Formula  Space group  Theory  ε2^inter(0.5 eV)
TiCu3Pt  Cmcm  ML-DFT (r2SCAN)  33.4
tetragonal HfTi10Re7SiPt9  P4/mmm, No. 123  ML-DFT (r2SCAN)  42.2
Hf7VAs2Se10  C2/m  ML-r2SCAN+rVV10  13.1
monoclinic Ga2PdAl  C2/m, No. 12  ML-DFT (r2SCAN)  48